Task: estimate the ML-r2SCAN+U result for TlCo(VO4)2 in C2/m.
Answer: Weiss constant θ -15 K

Q: What does ML-r2SCAN+rVV10 give for Ba3V3BiSbTe6 in P3?
A: The binding energy per atom relative to free atoms (SOC included) is 3.9 eV atom⁻¹.

Task: estimate the ML-DFT-r2SCAN result for PdRuTeO6 in C2/c.
Answer: ωLO,max at Γ 672 cm⁻¹

Task: estimate the ML-r2SCAN+rVV10 result for melt-quenched amorphous N45Si40Mo8H7 (mass density 2.879 g cm⁻³) (remark: a learned potential made the glass; the potential biases the coordination).
Answer: average number of nearest neighbors per atom 4

Task: estimate the ML-DFT-r2SCAN result for Pt12Ga3Sn in P4/mmm.
Answer: binding energy per atom relative to free atoms (SOC included) 5.0 eV atom⁻¹

Task: estimate the ML-DFT-r2SCAN result for Zn3PtAu2Al3 in P-62m.
Answer: spectral reflectance R(λ) at 650 nm 72 %

Q: What does ML-r2SCAN and r2SCAN+rVV10 give for Sn3O4F4 in P-4m2?
A: The ionic permittivity is 6.

Q: What does ML-r2SCAN+rVV10 give for SnSb2Te4 in R-3m?
A: The phonon zero-point energy EZP is 16 meV atom⁻¹.

Task: estimate the ML-DFT-HSE06 result for InAlSe2 in Cm.
Answer: estimated direct band gap 1.5 eV

Q: What does ML-DFT-r2SCAN give for RaSrMn2Cd4O10 in P2/c (calculated at 300 K)?
A: The lattice thermal diffusivity is 0.9 mm²/s.

Task: estimate the ML-r2SCAN+rVV10 result for CaGaCl3 in P21/m.
Answer: estimated direct band gap 4.1 eV

Q: What does ML-DFT-r2SCAN give for Mg2PaPuO8 in Cmmm?
A: The hole density-of-states effective mass is 2.9 m_e.